Surrogate-model predictions

| formula | space group | case | theory | result |
|---|---|---|---|---|
| HfZrO4 | Pc | Cd atom at an interstitial site carrying total charge 0, ordered ferroelectric | estimated r2SCAN | activation energy for migration 1.39 eV |
| In0.5Ga0.5As, with In and Ga in alternate (001) planes (the real alloy is mostly random) | - | 1NN complex of interstitial K with the Sn-on-In substitution | ML-predicted HSE06 | fixed-charge binding energy (q = +2) -0.3 eV |